Learned estimates of DFT results for known or invented materials (not simulated directly):

F4̄3m GaP (110) covered by Pm3̄m ScPd₃ (110) / ML-r²SCAN+rVV10 (remark: this method failed a lab check) / work per unit area to separate the interface into two free surfaces 2.67 J/m2
F4̄3m GaP (111)B covered by P2₁/c Ca₃WO₆ (010) / ML-r²SCAN+rVV10 (remark: this method failed a lab check) / work per unit area to separate the interface into two free surfaces 1.26 J/m2
P21/m TiS3(001) on F-43m GaAs(100) / ML-r²SCAN+rVV10 (remark: this method failed a lab check) / work per unit area to separate the interface into two free surfaces 0.39 J/m2
R3̄m Bi₂Se₃ (0001) covered by C2/m Ni₃Sn₄ (100) / ML-r²SCAN+rVV10 (remark: this method failed a lab check) / work per unit area to separate the interface into two free surfaces 1.27 J/m2
F4̄3m SiGe (110) covered by Cmcm Y₃Ge₄ (001) / ML-r²SCAN+rVV10 (remark: this method failed a lab check) / work per unit area to separate the interface into two free surfaces 1.90 J/m2
P4/nmm PbClF (001) covered by Pm3̄n V₃Sb (100) / ML-r²SCAN+rVV10 (remark: this method failed a lab check) / work per unit area to separate the interface into two free surfaces 1.13 J/m2
Pnma YScO₃ (100) covered by Pnma PtSi (101) / ML-r²SCAN+rVV10 (remark: this method failed a lab check) / work per unit area to separate the interface into two free surfaces 1.54 J/m2
Cmcm TaB (010) covered by Fm3̄m Fe₃Si (111) / ML-r²SCAN+rVV10 (remark: this method failed a lab check) / work per unit area to separate the interface into two free surfaces 5.68 J/m2